Predictions of a model fitted to DFT:

When the GeSn (Sn content 6.25%)/AlGaP (Al content 68.75%) heterojunction on GaP(110) is calculated with ML-HSE06 + spin-orbit coupling (remark: this method failed a lab check), the hole barrier from Ge$_{0.9375}$Sn$_{0.0625}$ into Al$_{0.6875}$Ga$_{0.3125}$P is 1.9 eV.

When the InAlP (In content 75%)/In$_{0.1875}$Ga$_{0.8125}$As$_{0.625}$P$_{0.375}$ heterojunction on Al$_{0.5}$Ga$_{0.5}$P(001) is calculated with ML-HSE06 + spin-orbit coupling (remark: this method failed a lab check), the hole barrier from In$_{0.75}$Al$_{0.25}$P into In$_{0.1875}$Ga$_{0.8125}$As$_{0.625}$P$_{0.375}$ is -0.4 eV.

When In0.25Al0.1875Ga0.5625As/Al0.1875Ga0.8125As0.3125P0.6875 on GaP(001) is calculated with ML-HSE06 + spin-orbit coupling (remark: this method failed a lab check), the hole barrier from In$_{0.25}$Al$_{0.1875}$Ga$_{0.5625}$As into Al$_{0.1875}$Ga$_{0.8125}$As$_{0.3125}$P$_{0.6875}$ is 0.6 eV.

When the InGaAs (In content 31.25%)/InGaAs (In content 18.75%) heterojunction on In$_{0.5}$Al$_{0.5}$As(001) is calculated with ML-HSE06 + spin-orbit coupling (remark: this method failed a lab check), the hole barrier from In$_{0.3125}$Ga$_{0.6875}$As into In$_{0.1875}$Ga$_{0.8125}$As is 0.0 eV.

We ran ML-HSE06 + spin-orbit coupling on InP/GaP0.3125Sb0.6875 on GaSb(001) (remark: this method failed a lab check) and found that its hole barrier from InP into GaP$_{0.3125}$Sb$_{0.6875}$ is -0.7 eV.

We ran ML-HSE06 + spin-orbit coupling on In0.375Ga0.625As0.3125P0.6875/In0.1875Al0.0625Ga0.75P on GaAs(110) (remark: this method failed a lab check) and found that its hole barrier from In$_{0.375}$Ga$_{0.625}$As$_{0.3125}$P$_{0.6875}$ into In$_{0.1875}$Al$_{0.0625}$Ga$_{0.75}$P is 0.2 eV.

We ran ML-HSE06 + spin-orbit coupling on Al0.5625Ga0.4375As0.1875Sb0.8125/In0.5Al0.5As0.5625Sb0.4375 on GaSb(001) (remark: this method failed a lab check) and found that its hole barrier from Al$_{0.5625}$Ga$_{0.4375}$As$_{0.1875}$Sb$_{0.8125}$ into In$_{0.5}$Al$_{0.5}$As$_{0.5625}$Sb$_{0.4375}$ is 0.2 eV.

When the GaAsP (P content 6.25%)/Al$_{0.5}$Ga$_{0.5}$As$_{0.0625}$P$_{0.9375}$ heterojunction on In$_{0.25}$Ga$_{0.75}$As(001) is calculated with ML-HSE06 + spin-orbit coupling (remark: this method failed a lab check), the hole barrier from GaAs$_{0.9375}$P$_{0.0625}$ into Al$_{0.5}$Ga$_{0.5}$As$_{0.0625}$P$_{0.9375}$ is 0.5 eV.

When GaAs/In0.6875Ga0.3125As0.5P0.5 on InP(001) is calculated with ML-HSE06 + spin-orbit coupling (remark: this method failed a lab check), the hole barrier from GaAs into In$_{0.6875}$Ga$_{0.3125}$As$_{0.5}$P$_{0.5}$ is 0.3 eV.

We ran ML-HSE06 + spin-orbit coupling on the In$_{0.25}$Al$_{0.6875}$Ga$_{0.0625}$As/InAsP (P content 37.5%) heterojunction on Zn$_{0.5625}$Mg$_{0.4375}$Se(001) (remark: this method failed a lab check) and found that its hole barrier from In$_{0.25}$Al$_{0.6875}$Ga$_{0.0625}$As into InAs$_{0.625}$P$_{0.375}$ is -0.4 eV.

We ran ML-HSE06 + spin-orbit coupling on the In$_{0.9375}$Al$_{0.0625}$As$_{0.6875}$Sb$_{0.3125}$/Al$_{0.3125}$Ga$_{0.6875}$As$_{0.9375}$Sb$_{0.0625}$ heterojunction on InAs(001) (remark: this method failed a lab check) and found that its hole barrier from In$_{0.9375}$Al$_{0.0625}$As$_{0.6875}$Sb$_{0.3125}$ into Al$_{0.3125}$Ga$_{0.6875}$As$_{0.9375}$Sb$_{0.0625}$ is 0.1 eV.

When the InAlAs (In content 43.75%)/In$_{0.5}$Ga$_{0.5}$As$_{0.5}$P$_{0.5}$ heterojunction on GaAs(110) is calculated with ML-HSE06 + spin-orbit coupling (remark: this method failed a lab check), the hole barrier from In$_{0.4375}$Al$_{0.5625}$As into In$_{0.5}$Ga$_{0.5}$As$_{0.5}$P$_{0.5}$ is 0.0 eV.